| Crystal | Space group | Theory | Interband ε2 (2 eV) |
|---|---|---|---|
| tetragonal Ag1 La2 Mn1 O1 | P4/mmm | ML-r²SCAN | 13.4 |
| monoclinic Ge6 Ta1 Ti5 | C2/m | ML-r²SCAN | 19.0 |
| cubic Ba1 Co1 Zr3 | Pm-3m | ML-r²SCAN | 22.1 |
| rhombohedral Co1 P2 W1 | R-3m | ML-r²SCAN | 19.0 |
| Ca2Cu3Ga2 | C2/m | ML-r²SCAN | 12.3 |
| Mn5NiSi2 | P-4m2 | ML-r²SCAN | 22.8 |
| rhombohedral Cu4 In3 Ir1 Ru5 Y8 | R-3 | ML-r²SCAN | 19.3 |
| CaAu4Si6 | P-42m | ML-r²SCAN | 18.1 |
| orthorhombic Pt3 Se12 Sn4 Ti1 | Pnma | ML-r2SCAN+rVV10 | 14.4 |
| tetragonal Al1 Co2 In1 Mn2 Rh2 | P-4m2 | ML-r²SCAN | 21.6 |
| tetragonal B2 Ru5 Sb1 Ta2 | P4/mbm | ML-r²SCAN | 24.4 |
| tetragonal Cu1 Zn8 Zr2 | P4/mmm | ML-r²SCAN | 16.0 |
| monoclinic Ba2 In3 Mn2 | C2/m | ML-r²SCAN | 15.4 |
| tetragonal Al4 Hf4 Ru15 Zn15 | P4/mbm | ML-r²SCAN | 21.2 |
| Ca2Hf3Mg4Zr6Ni4Pt2 | R3m | ML-r²SCAN | 19.8 |
| tetragonal Al2 Mn1 Pd5 | I4/mmm | ML-r²SCAN | 21.2 |
| monoclinic Au3 Mg2 Rh1 | Pm | ML-r²SCAN | 17.9 |
| orthorhombic La1 Pd1 Y1 | Cmcm | ML-r2SCAN+rVV10 | 16.9 |
| orthorhombic B2 Bi3 C3 Hf2 Sc10 | Cmmm | ML-r²SCAN | 14.3 |
| tetragonal Ba4 La1 Sr15 | P4/mmm | ML-r²SCAN | 6.50 |
| Gd4RuCd | F-43m | ML-r²SCAN | 19.4 |
| rhombohedral Au4 Ba1 Cu1 Sn2 | R-3m | ML-r²SCAN | 20.0 |
| PrRh6Ge4 | P-6m2 | ML-r²SCAN | 22.4 |
| tetragonal In1 Ta2 Ti3 | P4/mmm | ML-r²SCAN | 20.7 |
| orthorhombic Au3 La2 Si5 | Ibam | ML-r²SCAN | 22.0 |
| orthorhombic Fe4 Ge1 Rh12 Sn1 | Cmmm | ML-r²SCAN | 34.4 |
| monoclinic scandium(III) telluride | C2/m | ML-r2SCAN+rVV10 | 12.3 |
| Nb4Mn8In | I4/mmm | ML-r²SCAN | 27.2 |
| Fe2CuB | Cmcm | ML-r²SCAN | 20.2 |
| orthorhombic Co8 P1 Sr2 | Amm2 | ML-r²SCAN | 19.1 |
| trigonal Mg2 Ni3 Sc1 | P-3m1 | ML-r²SCAN | 10.1 |
| ZnRh2IrGa4 | R-3m | ML-r²SCAN | 16.0 |